Surrogate-model predictions

According to ML-predicted r2SCAN+rVV10, an orthorhombic KNbO3(100)/orthorhombic PdSe2(001) junction has a work of separation per unit area of 0.35 J/m^2. According to ML-predicted r2SCAN+rVV10, an orthorhombic SrN6(001)/rhombohedral CuGaO2(01-12) junction has a work of separation per unit area of 0.76 J/m^2.